ML estimates for materials that may not exist

Q: What does ML-HSE06 hybrid DFT give for neutral $\mathrm{V_{O}}$ in ZnGaSi$_2$Bi$_3$O$_{11}$ (Cmc2$_1$) (O-rich)?
A: The E$_{form}$ is 3.97 eV.